{"formula": "brownmillerite Ca₂Al₂O₅(010) on tetragonal La₂Pd₂O₅(110)", "xc": "ML-r²SCAN+rVV10 with HSE06 band edges", "valence band discontinuity ΔEv (positive if higher in the film) [eV]": -1.1}
{"formula": "normal spinel MgIn₂S₄(100) on ε-ZnO₂H₂(001)", "xc": "ML-r²SCAN+rVV10 with HSE06 band edges", "valence band discontinuity ΔEv (positive if higher in the film) [eV]": 1.1}
{"formula": "trigonal MgBr₂(0001) on rhombohedral NaN₃(011̄2)", "xc": "ML-r²SCAN+rVV10 with HSE06 band edges", "valence band discontinuity ΔEv (positive if higher in the film) [eV]": -1.9}
{"formula": "I4/mmm OsAl2(001) on P-3m1 SrZn2As2(0001)", "xc": "ML-r²SCAN+rVV10 with HSE06 band edges", "valence band discontinuity ΔEv (positive if higher in the film) [eV]": -0.1}
{"formula": "Fd-3m Mg2GeO4(111) on I41/amd PrAsO4(100)", "xc": "ML-r²SCAN+rVV10 with HSE06 band edges", "remark": "4f levels left out", "valence band discontinuity ΔEv (positive if higher in the film) [eV]": 0.3}
{"formula": "cubic RbCl(100) on cubic K₂Pt(111)", "xc": "ML-r²SCAN+rVV10 with HSE06 band edges", "valence band discontinuity ΔEv (positive if higher in the film) [eV]": -3.8}
{"formula": "tetragonal Ba₂SnO₄(001) on hexagonal MoSe₂(0001)", "xc": "ML-r²SCAN+rVV10 with HSE06 band edges", "valence band discontinuity ΔEv (positive if higher in the film) [eV]": -0.1}
{"formula": "Pm-3m Na3OCl(110) on F-43m GaP(110)", "xc": "ML-r²SCAN+rVV10 with HSE06 band edges", "valence band discontinuity ΔEv (positive if higher in the film) [eV]": 0.1}
{"formula": "monoclinic AlNbO₄(001) on orthorhombic As₂SO₆(001)", "xc": "ML-r²SCAN+rVV10 with HSE06 band edges", "valence band discontinuity ΔEv (positive if higher in the film) [eV]": -0.3}
{"formula": "orthorhombic LaInO₃(100) on tetragonal CuGaS₂(101)", "xc": "ML-r²SCAN+rVV10 with HSE06 band edges", "valence band discontinuity ΔEv (positive if higher in the film) [eV]": -2.2}
{"formula": "cubic BaF₂(110) on orthorhombic Y₃GaO₆(110)", "xc": "ML-r²SCAN+rVV10 with HSE06 band edges", "valence band discontinuity ΔEv (positive if higher in the film) [eV]": -2.9}
{"formula": "Pn-3m Cu2O(110) on I-43d Bi4Si3O12(110)", "xc": "ML-r²SCAN+rVV10 with HSE06 band edges", "valence band discontinuity ΔEv (positive if higher in the film) [eV]": 2.2}
{"formula": "anti-Ruddlesden-Popper Na₄OI₂(001) on cubic BN(110)", "xc": "ML-r²SCAN+rVV10 with HSE06 band edges", "valence band discontinuity ΔEv (positive if higher in the film) [eV]": 2.5}
{"formula": "cubic ZnSe₂(100) on NaCl-type LiH(100)", "xc": "ML-r²SCAN+rVV10 with HSE06 band edges", "valence band discontinuity ΔEv (positive if higher in the film) [eV]": -0.1}
{"formula": "cubic NaCl(100) on double perovskite Ca₃WO₆(101̄)", "xc": "ML-r²SCAN+rVV10 with HSE06 band edges", "valence band discontinuity ΔEv (positive if higher in the film) [eV]": -1.0}
{"formula": "orthorhombic Cs₂S₃(110) on hexagonal WSe₂(0001)", "xc": "ML-r²SCAN+rVV10 with HSE06 band edges", "valence band discontinuity ΔEv (positive if higher in the film) [eV]": 0.5}
{"formula": "I4/mmm Ca4Bi2O(001) on F-43m BAs(110)", "xc": "ML-r²SCAN+rVV10 with HSE06 band edges", "valence band discontinuity ΔEv (positive if higher in the film) [eV]": 0.6}
{"formula": "P63mc ZnS(10-10) [4H polytype] on P-4m2 InGaP2(112) [zincblende (110)]", "xc": "ML-r²SCAN+rVV10 with HSE06 band edges", "valence band discontinuity ΔEv (positive if higher in the film) [eV]": -1.0}
{"formula": "Fm-3m CsF(100) on P-3m1 SrMg2As2(10-11)", "xc": "ML-r²SCAN+rVV10 with HSE06 band edges", "valence band discontinuity ΔEv (positive if higher in the film) [eV]": -5.3}
{"formula": "Fm-3m CaF2(110) on P63/mmc WSe2(0001)", "xc": "ML-r²SCAN+rVV10 with HSE06 band edges", "valence band discontinuity ΔEv (positive if higher in the film) [eV]": -3.9}
{"formula": "hexagonal MoSe₂(0001) on zircon GdVO₄(100)", "xc": "ML-r²SCAN+rVV10 with HSE06 band edges", "remark": "4f levels left out", "valence band discontinuity ΔEv (positive if higher in the film) [eV]": 3.0}
{"formula": "orthorhombic Ca₂SnO₄(010) on cubic MgAl₂O₄(100), fit 3", "xc": "ML-r²SCAN+rVV10 with HSE06 band edges", "valence band discontinuity ΔEv (positive if higher in the film) [eV]": 0.5}
{"formula": "trigonal BaMg₂P₂(0001) on trigonal GaPO₄(0001)", "xc": "ML-r²SCAN+rVV10 with HSE06 band edges", "valence band discontinuity ΔEv (positive if higher in the film) [eV]": 3.8}
{"formula": "I-42d AgInSe2(110) on R-3m CuFeO2(01-12)", "xc": "ML-r²SCAN+rVV10 with HSE06 band edges", "valence band discontinuity ΔEv (positive if higher in the film) [eV]": 0.2}